Estimated by a model fitted to DFT

alpha-quartz SiO2, pair made of boron substituting for silicon and arsenic substituting for silicon (B_Si–As_Si) | ML-estimated HSE06 hybrid DFT (remark: shallow levels aren't counted) | E(+/0) - E_VBM: 0.73 eV
wurtzite GaN [P63mc], F on N's site next to interstitial N | ML-estimated HSE06 hybrid DFT (remark: shallow levels aren't counted) | E(2+/+) - E_VBM: 0.32 eV